# Predictions of a model fitted to DFT

According to ML-r2SCAN+rVV10, TiIr₃(111) [Pm-3m] on top of MnPt(101) [P4/mmm] has a ΔΦ (TiIr₃ relative to MnPt) of 0.1 eV.
At the ML-r2SCAN+rVV10 level, Ir₃Si(101) [I4/mcm] on top of TaN(10-10) [P-6m2] shows a ΔΦ (Ir₃Si relative to TaN) of -0.2 eV.
According to ML-r2SCAN+rVV10, Ta₃B₂(100) [P4/mbm] on top of HgIn(01-12) [R-3m] has a ΔΦ (Ta₃B₂ relative to HgIn) of -0.1 eV.
According to ML-r2SCAN+rVV10, MgCu₂(100) [Fd-3m] on top of Ti₃O(0001) [P-31c] has a ΔΦ (MgCu₂ relative to Ti₃O) of -0.3 eV.
According to ML-r2SCAN+rVV10, NbTe₄(100) [P4/mcc] on top of Nb₄N₅(001) [I4/m] has a ΔΦ (NbTe₄ relative to Nb₄N₅) of 1.9 eV.
According to ML-r2SCAN+rVV10, MnAl(001) [P4/mmm] on top of V(100) [Im-3m], lattice match 3 has a ΔΦ (MnAl relative to V) of 0.2 eV.
At the ML-r2SCAN+rVV10 level, HfN(100) [Fm-3m] on top of ScPd₃(100) [Pm-3m] shows a ΔΦ (HfN relative to ScPd₃) of -2.6 eV.
At the ML-r2SCAN+rVV10 level, ScSb(100) [Fm-3m] on top of HfN(100) [Fm-3m] shows a ΔΦ (ScSb relative to HfN) of 2.1 eV.
According to ML-r2SCAN+rVV10, Pm-3m FeNi3(110) on P4/nmm TaMoN(001) has a ΔΦ (FeNi₃ relative to TaMoN) of 1.6 eV.
At the ML-r2SCAN+rVV10 level, Ti₂O(0001) [P-3m1] on top of Mg(0001) [P6₃/mmc] shows a ΔΦ (Ti₂O relative to Mg) of 1.0 eV.
At the ML-r2SCAN+rVV10 level, FeB(210) [Pnma] on top of Ni₃P(101) [I-4] shows a ΔΦ (FeB relative to Ni₃P) of 0.1 eV.
At the ML-r2SCAN+rVV10 level, ScAl₃(110) [Pm-3m] on top of FePt(001) [P4/mmm] shows a ΔΦ (ScAl₃ relative to FePt) of -1.0 eV.
According to ML-r2SCAN+rVV10, Fd-3m YPt2(100) on P63/mmc Ru(0001) has a ΔΦ (YPt₂ relative to Ru) of -0.8 eV.
According to ML-r2SCAN+rVV10, NdB₆(111) [Pm-3m] on top of MoN(10-10) [P6₃mc] has a ΔΦ (NdB₆ relative to MoN) of -0.3 eV.
At the ML-r2SCAN+rVV10 level, PrHg(110) [Pm-3m] on top of NbSb₂(20-1) [C2/m] shows a ΔΦ (PrHg relative to NbSb₂) of -1.6 eV.
According to ML-r2SCAN+rVV10, P63/mmc Ru(0001) on Fm-3m YPo(100) has a ΔΦ (Ru relative to YPo) of 1.8 eV.
According to ML-r2SCAN+rVV10, P63/mmc Hf(0001) on Fm-3m Ag(110) has a ΔΦ (Hf relative to Ag) of 0.3 eV.
According to ML-r2SCAN+rVV10, P6/mmm YSi2(10-10) on P63/mmc CrSb(10-10), fit 2 has a ΔΦ (YSi₂ relative to CrSb) of -0.4 eV.
At the ML-r2SCAN+rVV10 level, SrSn(010) [Cmcm] on top of Y₅Si₃(0001) [P6₃/mcm] shows a ΔΦ (SrSn relative to Y₅Si₃) of -0.7 eV.
At the ML-r2SCAN+rVV10 level, YSi₂(10-10) [P6/mmm] on top of Nb₅Se₄(100) [I4/m], lattice match 2 shows a ΔΦ (YSi₂ relative to Nb₅Se₄) of 0.6 eV.
At the ML-r2SCAN+rVV10 level, PtCoO₂(01-12) [R-3m] on top of Nb₃AlC(110) [Pm-3m] shows a ΔΦ (PtCoO₂ relative to Nb₃AlC) of 1.5 eV.
According to ML-r2SCAN+rVV10, Ag(111) [Fm-3m] on top of WP₂(021) [Cmc2₁] has a ΔΦ (Ag relative to WP₂) of -0.5 eV.
At the ML-r2SCAN+rVV10 level, ThGe(100) [Fm-3m] on top of CoSi(100) [P2₁3] shows a ΔΦ (ThGe relative to CoSi) of -0.8 eV.
According to ML-r2SCAN+rVV10, ScSe(100) [Fm-3m] on top of C(0001) [P6₃/mmc] has a ΔΦ (ScSe relative to C) of -1.2 eV.
According to ML-r2SCAN+rVV10, I41/amd MoB(001) on Fm-3m Cu(110), fit 2 has a ΔΦ (MoB relative to Cu) of 0.1 eV.
According to ML-r2SCAN+rVV10, HfIr₃(110) [Pm-3m] on top of Ga(001) [Cmce] has a ΔΦ (HfIr₃ relative to Ga) of 0.6 eV.
According to ML-r2SCAN+rVV10, P42/mnm IrO2(100) on Fm-3m TiN(100) has a ΔΦ (IrO₂ relative to TiN) of 3.3 eV.
At the ML-r2SCAN+rVV10 level, W(100) [Im-3m] on top of Pd₂Si(11-21) [P-62m] shows a ΔΦ (W relative to Pd₂Si) of -0.6 eV.
At the ML-r2SCAN+rVV10 level, Pm-3m PrHg(111) on Fm-3m Pd(111) shows a ΔΦ (PrHg relative to Pd) of -2.3 eV.
According to ML-r2SCAN+rVV10, TiRe(100) [Pm-3m] on top of HoTe(100) [Fm-3m] has a ΔΦ (TiRe relative to HoTe) of 1.3 eV.
According to ML-r2SCAN+rVV10, TiW(100) [Fd-3m] [bcc (100)] on top of VB₂(10-11) [P6/mmm] has a ΔΦ (TiW relative to VB₂) of -0.9 eV.
According to ML-r2SCAN+rVV10, Sr(10-11) [P6₃/mmc] on top of Hf₂Te(001) [C2/m] has a ΔΦ (Sr relative to Hf₂Te) of -0.8 eV.